Compound; Symmetry; System; Method; Remark; Result
Pd₂InSe₃; P3̄m1; -; ML-HSE06 hybrid DFT; -; estimated VBM–CBM gap 0.00 eV
Sr2ScTlTe5; C2/c; -; ML-r2SCAN+rVV10; -; conduction-band effective mass 0.52 m₀
melt-quenched amorphous La₀.₅₉Sc₀.₄₁O₀.₅₇₁N₀.₆₁₉; -; -; ML-r2SCAN+rVV10; a learned potential made the glass; density (d) 5.40 g/cm3
film of OsSb₂ (110) on rhombohedral MoS₂ (0001); -; -; ML-r2SCAN+rVV10 with HSE06 band edges; -; valence band lineup (OsSb₂ measured from MoS₂) 0.10 eV
NbO (100) deposited on Al₄C₃ (0001); -; -; ML-r2SCAN+rVV10 with HSE06 band edges; this method failed a lab check; electron injection barrier 0.48 eV
CaSnO3/LaScO3 on PrScO3(001); -; -; an ML model of a dielectric-dependent hybrid + spin-orbit coupling; this method failed a lab check; valence band lineup (CaSnO₃ measured from LaScO₃) -0.77 eV
IrSn/AlP (001) contact; -; -; ML-r2SCAN meta-GGA; -; interface energy 0.84 J m⁻²
Mn₂Pd₃Cr₂; C2/m; -; ML-r2SCAN meta-GGA; -; enthalpy of formation -0.25 eV/atom
PbHfO₃/SrZrₓHf₁₋ₓO₃ (x = 0.25) heterojunction, (001) orientation, at the in-plane lattice constant of NdScO₃; -; -; an ML model of a dielectric-dependent hybrid + spin-orbit coupling; this method failed a lab check; valence band lineup (PbHfO₃ measured from SrZr₀.₂₅Hf₀.₇₅O₃) 1.31 eV
InₓGa₁₋ₓSb (x = 0.0625)/Al₀.₀₆₂₅Ga₀.₉₃₇₅As₀.₁₂₅Sb₀.₈₇₅ heterojunction, (110) orientation, at the in-plane lattice constant of InAs; -; -; ML-HSE06 + spin-orbit coupling; this method failed a lab check; valence band lineup (In₀.₀₆₂₅Ga₀.₉₃₇₅Sb measured from Al₀.₀₆₂₅Ga₀.₉₃₇₅As₀.₁₂₅Sb₀.₈₇₅) 0.12 eV
CaYAuSe₃; P2₁/m; -; ML-r2SCAN meta-GGA; without LO-TO splitting; maximum zone-center phonon frequency (no LO-TO splitting) 213 1/cm
Hf; P6/mmm; dilute Cr solute; ML-r2SCAN meta-GGA; -; impurity solution energy relative to its pure element 0.85 eV
Mg₃BeTe₄; I4̄2m; -; ML-HSE06 hybrid DFT; -; ε_inf 5.47
melt-quenched amorphous 34.1In₂O₃–24.6B₂O₃–41.3ZrO₂ (mol%); -; -; ML-r2SCAN+rVV10; a learned potential made the glass; ΔE_form -2.56 eV/atom
TaN (101̄1) [P6̄m2] on MgB₇ (001); -; -; ML-r2SCAN+rVV10; this method failed a lab check; work of separation (WoS) 3.88 J m⁻²
ScIr/β-Ga₂O₃ (001) contact; -; -; ML-r2SCAN with HSE06 band edges; this method failed a lab check; electron injection barrier -0.12 eV
bilayer Sr2CoO2Br2; -; -; ML-r2SCAN+rVV10; this method failed a lab check; reversible work of separation per unit interface area 0.334 J m⁻²
1L Sb₂Te₃/Co (101̄0) interface; -; -; ML-r2SCAN+rVV10; -; unrelaxed work of separation W_sep 2.26 J m⁻²
CuCaGeO₄; Pnma; -; ML-HSE06 hybrid DFT; -; estimated VBM–CBM gap 3.88 eV
In₈AlAs₉; Cmc2₁; -; ML-GW (G0W0 from r2SCAN); -; estimated VBM–CBM gap 0.72 eV
TiV₃Te₈; P4̄2m; -; ML-r2SCAN+rVV10; -; shear modulus 16.6 GPa
amorphous Si80V12Al8 oxynitride with 18% N; -; -; ML-r2SCAN meta-GGA; a learned potential made the glass; estimated bandgap with tail states 2.40 eV
melt-quenched amorphous Ta₀.₇₅Al₀.₂₅O₁.₈₀₈N₀.₂₉₄; -; -; ML-r2SCAN+rVV10; a learned potential made the glass; density (d) 7.21 g/cm3
Si₁₋ₓGeₓ (x = 0.75)/Si₁₋ₓGeₓ (x = 0.1875) heterojunction, (001) orientation, at the in-plane lattice constant of Si₀.₅Ge₀.₅; -; -; ML-HSE06 + spin-orbit coupling; this method failed a lab check; valence band lineup (Si₀.₂₅Ge₀.₇₅ measured from Si₀.₈₁₂₅Ge₀.₁₈₇₅) 0.44 eV
melt-quenched amorphous Hf₀.₅₂Y₀.₃₉Nb₀.₀₉O₁.₃N₀.₃₆₇; -; -; ML-r2SCAN meta-GGA; a learned potential made the glass; static dielectric constant ε_0 21.7
NiHg3Ti4O12; Pm; at 300 K; ML-r2SCAN meta-GGA; -; k_L (no isotope scattering) 2.26 W/(m K)
amorphous Hf70Zr13Al10Si7 oxynitride with 45% N; -; -; ML-r2SCAN+rVV10; a learned potential made the glass; Young's modulus (Y) 161 GPa
TmSbS4; P21/c; -; ML-HSE06 hybrid DFT; -; ε_inf 6.68
melt-quenched amorphous Hf₀.₅₇Si₀.₃₆Al₀.₀₇O₀.₉₂₂N₀.₆₉₅; -; -; ML-r2SCAN+rVV10; a learned potential made the glass; ΔE_form -2.52 eV/atom
amorphous Bi63Zn21Ta9Ti7 oxide; -; -; ML-r2SCAN+rVV10; a learned potential made the glass; Young's modulus (Y) 55 GPa
RuBr₄; Fdd2; -; ML-HSE06 hybrid DFT; -; ε_inf 5.99
amorphous Ge8Ga9S37Te46; -; -; ML-HSE06 hybrid DFT; a learned potential made the glass; estimated band gap E_g excluding band-tail states 1.50 eV